# Estimates from a network trained on simulations for possibly hypothetical materials (not calculations)

Calculations on V_S migration in Sc6SbS4 in Cmcm, No. 63 (path: the easiest) with ML-r2SCAN on a learned potential's paths yield a migration energy of 2.3 eV.
Calculations on H migration by the vacancy mechanism in CeFeSnH in Pnma (path: the easiest) with ML-r2SCAN on a learned potential's paths yield a migration energy of 0.9 eV.
With ML-r2SCAN on a learned potential's paths, we obtain for Pd migration by the interstitial mechanism in Ca2Pd2P in Immm (path: the easiest) a migration energy of 0.4 eV.
With ML-HSE06 on a learned potential's paths, we obtain for Ag hopping between interstitial positions in silver aluminum selenide (AgAlSe2) in I-42d, No. 122 (ion charge: 1, path: the easiest) a migration energy of 0.0 eV.
Calculations on V_H migration in C12H19NO3 in P1, No. 1 (ion charge: 3, path: the easiest) with ML-r2SCAN+U on a learned potential's paths yield a migration energy of 0.6 eV.
With ML-r2SCAN on a learned potential's paths, we obtain for V_Sr migration in strontium tin oxide Sr3SnO in Pm-3m, No. 221 (ion charge: 2, path: the easiest) a migration energy of 0.7 eV.
Calculations on Ba hopping between interstitial positions in Ba5Sb4O15 in P-3c1, No. 165 (ion charge: 2, path: the easiest) with ML-r2SCAN on a learned potential's paths yield a migration energy of 0.6 eV.
Calculations on V_Pu migration in potassium plutonium zirconium selenide K2Pu2ZrSe6 in C2/m, No. 12 (ion charge: 1, path: the easiest) with ML-HSE06 on a learned potential's paths yield a migration energy of 1.6 eV.
With ML-r2SCAN on a learned potential's paths, we obtain for Ni hopping between interstitial positions in intermetallic Ti3Ni12Zn in P4/mmm, No. 123 (path: the easiest) a migration energy of 0.3 eV.
Calculations on Cd migration by the vacancy mechanism in Nb2V2Cd3O13 in Cmce (charge: 2, path: the easiest) with ML-HSE06 on a learned potential's paths yield a migration energy of 1.2 eV.
With ML-r2SCAN+rVV10 on a learned potential's paths, we obtain for V_Ra migration in Ra8Li4Bi4Se3S in P-1, No. 2 (ion charge: 1, path: the easiest) a migration energy of 0.8 eV.
With ML-HSE06 on a learned potential's paths, we obtain for V_Ba migration in Ba3Ra3As2P4 in P-62m, No. 189 (ion charge: 2, path: the easiest) a migration energy of 1.1 eV.
Calculations on V_Cd migration in Ba2Cd2HgSeS4 in P31m, No. 157 (ion charge: 2, path: the easiest) with ML-r2SCAN+rVV10 on a learned potential's paths yield a migration energy of 1.0 eV.
Calculations on Zn migration by the interstitial mechanism in Zn(OH)2·H2O in R3 (charge: 2, path: the easiest) with ML-HSE06 on a learned potential's paths yield a migration energy of 0.5 eV.
Calculations on Vac_S migration in radium vanadium sulfide RaVS3 in Cmc21, No. 36 (ion charge: -2, path: the easiest) with ML-HSE06 on a learned potential's paths yield a migration energy of 0.7 eV.
Calculations on V_O migration in BeSiO3 in C2/m, No. 12 (ion charge: 2, path: the easiest) with ML-HSE06 on a learned potential's paths yield a migration energy of 1.3 eV.
With ML-r2SCAN+rVV10 on a learned potential's paths, we obtain for V_Se migration in strontium selenide (SrSe) in Fm-3m, No. 225 (ion charge: -2, path: the easiest) a migration energy of 1.8 eV.
With ML-r2SCAN+U on a learned potential's paths, we obtain for V_Ba migration in Ba2YFe2AlO7 in Ima2, No. 46 (ion charge: 2, path: the easiest) a migration energy of 1.4 eV.
Calculations on V_Ba migration in barium aluminum tantalum sulfide Ba2AlTaS6 in C2/m, No. 12 (ion charge: 2, path: the easiest) with ML-r2SCAN on a learned potential's paths yield a migration energy of 1.5 eV.
Calculations on F migration by the vacancy mechanism in Cu2(AsO4)F in C2/c (charge: -1, path: the easiest) with ML-HSE06 on a learned potential's paths yield a migration energy of 0.3 eV.
With ML-HSE06 on a learned potential's paths, we obtain for V_Si migration in Ta2SiO7 in C2/c, No. 15 (ion charge: 3, path: the easiest) a migration energy of 2.9 eV.
With ML-r2SCAN on a learned potential's paths, we obtain for Zn migration by the vacancy mechanism in ZnSe in P63mc (charge: 2, path: the easiest) a migration energy of 1.2 eV.
With ML-r2SCAN on a learned potential's paths, we obtain for V_O migration in copper yttrium oxide CuY2O4 in Fd-3m, No. 227 (ion charge: -2, path: the easiest) a migration energy of 0.6 eV.
With ML-r2SCAN on a learned potential's paths, we obtain for V_Y migration in yttrium oxycyanamide (Y2O2(CN2)) in P-1, No. 2 (ion charge: 3, path: the easiest) a migration energy of 2.6 eV.